Note: every value here is a machine-learned estimate of the named method's result; none was calculated or measured. Some random noise has been added.

For N_O–Auᵢ in A-La₂O₃, the binding energy (> 0 is attractive) for neutral pair from neutral constituents at the ML-hybrid DFT (HSE06) level of theory is 1.44 eV.
What does ML-hybrid DFT (HSE06) give for the binding energy of the complex (neutral pair from neutral constituents, > 0 is attractive) of a boron–oxygen defect pair (B_i–O_i) in C-type Sc2O3? 5.9 eV.
Result for a complex of a native zirconium interstitial and a silver interstitial defect in zircon-type ZrSiO4, ML-hybrid DFT (HSE06) level, binding energy for neutral defects (> 0 is attractive): 0.1 eV.
The ML-hybrid DFT (HSE06) data give the pair binding strength (energy by which the neutral pair lies below its separate neutral constituents) for carbon on the Te sublattice in the first coordination shell of the hafnium adatom in ML molybdenum ditelluride as 1.40 eV.
In the ML-hybrid DFT (HSE06) description of S-site As complexed with a Ni interstitial (As(S)–Niᵢ) in zinc-blende ZnS, the E_bind for neutral pair from neutral constituents (positive means attraction) is about 3.0 eV.
Next is Pd on Ga's site next to interstitial Li in zinc-blende GaP (F-43m), where ML-hybrid DFT (HSE06) puts the complex binding energy for neutral pair from neutral constituents (positive means attraction) at about 1.08 eV.
As for Ga-site B neighboring an O vacancy defect (BGa–VO) in InGaZnO4 (No. 10, an ordered alloy), the pair binding energy (positive if bound) for neutral defects with ML-hybrid DFT (HSE06) comes out at about 0.59 eV.
The short answer is that the ML-hybrid DFT (HSE06) binding energy (positive = bound) for neutral pair from neutral constituents for Ga on Ge's site next to interstitial Ta in alpha-quartz GeO2 (P3121) is 4.1 eV.
Based on ML-hybrid DFT (HSE06), the binding energy (neutral defects, energy cost of separating the pair) for Bi on O's site next to interstitial F in HfZrO4 (Pc, an ordered alloy) is estimated at 1.46 eV.
According to ML-hybrid DFT (HSE06), the binding energy of the complex (neutral defects, isolated defects minus complex) for the strontium–vacancy complex (Sr_{N}–Vac_{O}) in sinoite (disilicon dinitride oxide) equals 3.1 eV.
With the ML-hybrid DFT (HSE06) functional, the complex binding energy (neutral pair from neutral constituents, isolated defects minus complex) for the complex formed by carbon at an interstitial site and silver at an interstitial site in α-SnO works out to 0.1 eV.
Evaluating the binding energy of the complex for neutral defects (isolated defects minus complex) for the (Co_i–Va_In) defect complex in InGaZnO4 (IGZO) (P2/m, modeled as an ordered alloy) with ML-hybrid DFT (HSE06) gives 7.7 eV.
Evaluating the binding energy (positive if they attract) (between neutral defects) for interstitial F next to interstitial vanadium in cubic Y2O3 (Ia-3) with ML-hybrid DFT (HSE06) gives 4.0 eV.
The ML-hybrid DFT (HSE06) number for the binding energy of the complex for neutral defects (positive if bound) of a defect pair of a manganese interstitial defect and a tungsten interstitial defect in GaSb (gallium antimonide) is 2.3 eV.
The table lists the ML-hybrid DFT (HSE06) binding energy (positive if they attract) (between neutral defects) for Ge on Ti's site next to interstitial Fe in rutile TiO2 (P42/mnm) as 0.4 eV.
The short answer is that the ML-hybrid DFT (HSE06) binding energy (positive if they attract) (between neutral defects) for a pair made of S at an interstitial site and a H-on-O substitution in tetragonal ZrSiO<sub>4</sub> (zirconium silicate) (I4<sub>1</sub>/amd) is 3.98 eV.
